{"formula": "Mn2VS4", "sg": "Cmmm", "xc": "ML-r2SCAN+rVV10", "net magnetization [T]": 0.005}
{"formula": "Fe9Ag3Pd10Ru5", "sg": "P1", "xc": "ML-DFT (r2SCAN)", "net magnetization [T]": 1.071}
{"formula": "Fe2ScAl", "sg": "P4/mmm", "xc": "ML-DFT (r2SCAN)", "net magnetization [T]": 0.724}
{"formula": "Cu4Co7SbO16", "sg": "P2/m", "xc": "ML-r2SCAN+U", "net magnetization [T]": 0.010}